Estimated by a model fitted to DFT

Task: estimate the surrogate r2SCAN result for C migration by the interstitial mechanism in Y3Al5O12 (space group Ia-3d) (garnet, charge 0).
Answer: migration barrier 1.7 eV

Q: What does estimated r2SCAN give for interstitial B diffusion in rhombohedral lithium tantalate (1+ charge state)?
A: The migration barrier is 1.23 eV.

Q: What does ML-r2SCAN give for the Cr–vacancy pair moving on the Ru sublattice in hcp ruthenium?
A: The migration barrier is 2.15 eV.

Task: estimate the ML-predicted HSE06 result for the Ca–vacancy pair moving on the Zr sublattice in tetragonal zirconium dioxide (6- charge state).
Answer: migration barrier 2.93 eV

Q: What does surrogate HSE06 give for the As–vacancy pair moving on the C sublattice in 4H-silicon carbide (2- charge state)?
A: The migration barrier is 3.37 eV.

Q: What does ML-HSE06 give for interstitial Ta diffusion in wurtzite gallium nitride (4+ charge state)?
A: The migration barrier is 1.66 eV.

Task: estimate the ML-predicted HSE06 result for Zr migration by the interstitial mechanism in ZnS (space group F-43m) (zinc-blende, charge +1).
Answer: migration barrier 1.37 eV

Q: What does ML-predicted r2SCAN give for Zr migration by the interstitial mechanism in Cu2O (space group Pn-3m) (cuprite, charge 0)?
A: The migration barrier is 0.59 eV.

Q: What does ML-estimated r2SCAN give for the Fe–vacancy pair moving on the Hf sublattice in polar orthorhombic hafnia (neutral charge state)?
A: The migration barrier is 2.93 eV.

Q: What does ML-HSE06 give for interstitial W diffusion in diamond-cubic silicon (neutral charge state)?
A: The migration barrier is 2.08 eV.

Task: estimate the surrogate HSE06 result for interstitial I diffusion in rutile titanium dioxide (1- charge state).
Answer: migration barrier 1.37 eV

Task: estimate the surrogate HSE06 result for interstitial Cr diffusion in ordered zinc-blende Si0.5Ge0.5 (2+ charge state).
Answer: migration barrier 0.83 eV

Q: What does surrogate r2SCAN give for the Re–vacancy pair moving on the Ga sublattice in zinc-blende gallium phosphide (1- charge state)?
A: The migration barrier is 2.58 eV.

Task: estimate the ML-predicted r2SCAN result for Ga migration by the interstitial mechanism in CaF2 (space group Fm-3m) (fluorite-type, charge -1).
Answer: migration barrier 0.76 eV

Q: What does ML-predicted r2SCAN give for interstitial Al diffusion in zinc-blende ZnTe (1+ charge state)?
A: The migration barrier is 0.99 eV.

Q: What does estimated r2SCAN give for Ti migration by the interstitial mechanism in CdTe (space group F-43m) (zinc-blende, charge +4)?
A: The migration barrier is 1.3 eV.

Task: estimate the estimated r2SCAN result for the Pt–vacancy pair moving on the Si sublattice in fluorite-type nickel disilicide.
Answer: migration barrier 2.02 eV

Q: What does estimated r2SCAN give for interstitial Ta diffusion in zinc-blende aluminum arsenide (1- charge state)?
A: The migration barrier is 1.72 eV.

Q: What does estimated HSE06 give for the Se–vacancy pair moving on the O sublattice in rock-salt magnesium oxide (2+ charge state)?
A: The migration barrier is 2.79 eV.

Q: What does ML-r2SCAN give for the Ti–vacancy pair moving on the N sublattice in WC-type tantalum nitride?
A: The migration barrier is 4.69 eV.

Q: What does ML-predicted r2SCAN give for the Ca–vacancy pair moving on the Sc sublattice in bixbyite scandia (4- charge state)?
A: The migration barrier is 2.59 eV.

Task: estimate the estimated r2SCAN result for interstitial Se diffusion in zircon-type hafnium silicate (2- charge state).
Answer: migration barrier 0.57 eV

Task: estimate the ML-estimated r2SCAN result for As migration by the vacancy mechanism in BeO (space group P63mc) (wurtzite, on Be's site, paired with a vacancy of Be, charge +1).
Answer: migration barrier 3.14 eV

Task: estimate the estimated r2SCAN result for interstitial As diffusion in rhombohedral LAO (3+ charge state).
Answer: migration barrier 1.85 eV